Surrogate-model predictions

Within ML-r²SCAN+rVV10, rock-salt KF (100) on a tetragonal CuGaS2 (101) substrate is found to have an interfacial work of separation of 0.31 J m⁻².
L10 NbIr (101) on a monoclinic TiO (20-1) substrate was studied in ML-r²SCAN+rVV10, where its interfacial work of separation equals 3.47 J m⁻².
Within ML-r²SCAN+rVV10, D88 Ti5Si3 (10-10) on a tetragonal Zr5Te4 (110) substrate is found to have an interfacial work of separation of 2.3 J m⁻².
Within ML-r²SCAN+rVV10, Cmcm ZrTe5(010) on Pmn21 Ag3PSe4(010) (remark: this method failed a lab check: work of separation) is found to have an interfacial work of separation of 0.28 J m⁻².
tetragonal Ti3Ge (101) on a 1:2 ordered perovskite Ba3MgNb2O9 (0001) substrate was studied in ML-r²SCAN+rVV10 (remark: this method failed a lab check: work of separation), where its interfacial work of separation equals 2.07 J m⁻².
Pm-3m LaB6(111) on Pm-3m HoHg(111) was studied in ML-r²SCAN+rVV10, where its interfacial work of separation equals 2.04 J m⁻².
Pm-3m TiIr3(110) on Pa-3 RuS2(100) was studied in ML-r²SCAN+rVV10 (remark: this method failed a lab check: work of separation), where its interfacial work of separation equals 2.71 J m⁻².
Within ML-r²SCAN+rVV10, cubic Cu3Au (100) on a tetragonal Si3Ge (110) [diamond structure (100)] substrate (remark: this method failed a lab check: work of separation) is found to have an interfacial work of separation of 2.96 J m⁻².
Within ML-r²SCAN+rVV10, the Mo (110)–ZrO2 (100) (polar orthorhombic hafnia type) interface (remark: this method failed a lab check: a work of adhesion's change between two substrates) is found to have an interfacial work of separation of 2.24 J m⁻².
delafossite PtCoO2 (0001) on a hexagonal WS2 (0001) substrate was studied in ML-r²SCAN+rVV10 (remark: this method failed a lab check: work of separation), where its interfacial work of separation equals 2.18 J m⁻².
orthorhombic LaRh (001) on a hexagonal Sr (0001) substrate was studied in ML-r²SCAN+rVV10, where its interfacial work of separation equals 1.41 J m⁻².
orthorhombic CaBr2 (110) on an orthorhombic Ca2Si (100) substrate was studied in ML-r²SCAN+rVV10, where its interfacial work of separation equals 0.49 J m⁻².
Within ML-r²SCAN+rVV10, tetragonal CuAl2 (211) on a CsCl-type ThTe (110) substrate is found to have an interfacial work of separation of 1.81 J m⁻².
Within ML-r²SCAN+rVV10, cubic K2O (110) on a tetragonal AuI (001) substrate is found to have an interfacial work of separation of 0.49 J m⁻².
tetragonal Nb3Si2 (110) on a NiAs-type RhTe (10-10) substrate was studied in ML-r²SCAN+rVV10, where its interfacial work of separation equals 3.02 J m⁻².
Within ML-r²SCAN+rVV10, cubic Nb3Sn (111) on a thortveitite-type In2Si2O7 (110) substrate (remark: this method failed a lab check: work of separation) is found to have an interfacial work of separation of 2.31 J m⁻².
Fm-3m NbC(100) on I4/mmm TaNi2(110) was studied in ML-r²SCAN+rVV10, where its interfacial work of separation equals 3.38 J m⁻².
Within ML-r²SCAN+rVV10, cubic Laves phase HfMo2 (111) on a CsCl-type YbIn (111) substrate is found to have an interfacial work of separation of 3.95 J m⁻².
orthorhombic ScGe (010) on a monoclinic Cu2SnS3 (010) substrate was studied in ML-r²SCAN+rVV10 (remark: this method failed a lab check: work of separation), where its interfacial work of separation equals 1.72 J m⁻².
Within ML-r²SCAN+rVV10, cubic FeNi3 (110) on an orthorhombic LaYO3 (100) substrate (remark: this method failed a lab check: work of separation) is found to have an interfacial work of separation of 2.17 J m⁻².
Within ML-r²SCAN+rVV10, P63/mmc NiSb(10-11) on Fm-3m Cu(110) is found to have an interfacial work of separation of 3 J m⁻².
cubic Laves phase YPt2 (100) on a B2 ErMg (110) substrate was studied in ML-r²SCAN+rVV10, where its interfacial work of separation equals 3.22 J m⁻².
Within ML-r²SCAN+rVV10, Pm-3m LaSn3(110) on P-6m2 MoP(10-10) is found to have an interfacial work of separation of 1.94 J m⁻².
rhombohedral LiRhO2 (0001) on a β-Zr2N2S (0001) substrate was studied in ML-r²SCAN+rVV10, where its interfacial work of separation equals 0.8 J m⁻².
I4/mmm K2MgH4(001) on Pnma Sb2S3(101) was studied in ML-r²SCAN+rVV10, where its interfacial work of separation equals 0.26 J m⁻².
fcc Au (110) on a rhombohedral RbSmO2 (0001) substrate was studied in ML-r²SCAN+rVV10 (remark: this method failed a lab check: work of separation), where its interfacial work of separation equals 0.67 J m⁻².
cubic ScS (100) on a palmierite-type Sr3V2O8 (01-12) substrate was studied in ML-r²SCAN+rVV10 (remark: this method failed a lab check: work of separation), where its interfacial work of separation equals 1.05 J m⁻².
Within ML-r²SCAN+rVV10, P6222 NbGe2(0001) on P63mc CdSe(0001)B (remark: this method failed a lab check: work of separation) is found to have an interfacial work of separation of 1.17 J m⁻².
Pnma SrZrO3(001) on Fm-3m RbF(100) was studied in ML-r²SCAN+rVV10, where its interfacial work of separation equals 0.67 J m⁻².
Within ML-r²SCAN+rVV10, orthorhombic Y4C5 (010) on a tetragonal Fe2B (101) substrate is found to have an interfacial work of separation of 3.3 J m⁻².
Within ML-r²SCAN+rVV10, P63/mcm Y5Ge3(10-10) on Pnma Co2Si(001) is found to have an interfacial work of separation of 3.14 J m⁻².
orthorhombic Pt2Ge3 (100) on a β-MoTe2 (001) substrate was studied in ML-r²SCAN+rVV10, where its interfacial work of separation equals 1.56 J m⁻².